ML estimates for possibly hypothetical materials:

We ran ML-r²SCAN with spin–orbit coupling on Hf$_{2}$Sr$_{7}$Ge$_{2}$O$_{13}$ (No. 72) and found that its r2SCAN gap with the coupling is 2.41 eV.
We ran ML-r2SCAN meta-GGA on yttrium titanium sulfide (YTi$_{15}$S$_{32}$) (No. 166) and found that its states at Fermi level is 0.257 per eV per atom.